Surrogate-model predictions

orthorhombic IrGe(001) grown on rhombohedral PdCoO₂(0001)
functional: ML-estimated r2SCAN+rVV10
work of separation (WoS): 4 J/m²

cubic BaNbO₃(110) grown on monoclinic TaAs₂(201̄)
functional: ML-estimated r2SCAN+rVV10
work of separation (WoS): 1.2 J/m²

Al(111) on NaTaO3(010) (orthorhombic perovskite structure)
functional: ML-estimated r2SCAN+rVV10
remark: this method failed a lab check: a work of adhesion's change between two substrates
interfacial cleavage energy: 0.7 J/m²

hexagonal Y₅Ge₃(101̄0) grown on hexagonal MgB₂(101̄1)
functional: ML-estimated r2SCAN+rVV10
work of separation (WoS): 2.7 J/m²

cubic GaN(110) grown on cubic NaCl(110)
functional: ML-estimated r2SCAN+rVV10
work of separation (WoS): 0.7 J/m²

tetragonal Bi₂O₂Se(101) grown on orthorhombic YCuS₂(100)
functional: ML-estimated r2SCAN+rVV10
work of separation (WoS): 0.9 J/m²

tetragonal Sn(110) grown on rhombohedral Ni₃C(112̄3)
functional: ML-estimated r2SCAN+rVV10
work of separation (WoS): 2.8 J/m²

TiN(001) on YSi(111) (CrB structure)
functional: ML-estimated r2SCAN+rVV10
remark: this method has passed no lab check, and failed one on pairs that react
interfacial cleavage energy: 1.2 J/m²

monoclinic TiO(001) grown on cubic BP(110)
functional: ML-estimated r2SCAN+rVV10
remark: this method failed a lab check: work of separation
work of separation (WoS): 2.4 J/m²

cubic Fe₄N(100) grown on trigonal Ti₂O(011̄1)
functional: ML-estimated r2SCAN+rVV10
work of separation (WoS): 3.9 J/m²

tetragonal SrS₂(112) grown on cubic BaZrO₃(100)
functional: ML-estimated r2SCAN+rVV10
work of separation (WoS): 1.1 J/m²

Cmcm ZrGe2(010) on Cc Cu2GeS3(010)
functional: ML-estimated r2SCAN+rVV10
remark: this method failed a lab check: work of separation
work of separation (WoS): 1.8 J/m²

CsCl-type PrHg(110) grown on L10 MnPt(110)
functional: ML-estimated r2SCAN+rVV10
work of separation (WoS): 2.6 J/m²

cubic LaPd₃(111) grown on hexagonal Ba₄Ta₂O₉(0001)
functional: ML-estimated r2SCAN+rVV10
remark: this method failed a lab check: work of separation
work of separation (WoS): 1.1 J/m²

rutile IrO₂(101) grown on cubic LiZn(100)
functional: ML-estimated r2SCAN+rVV10
work of separation (WoS): 3.3 J/m²

tetragonal BaSrTi₂O₆(110) [perovskite (100)] grown on cubic BaTe(100)
functional: ML-estimated r2SCAN+rVV10
work of separation (WoS): 0.6 J/m²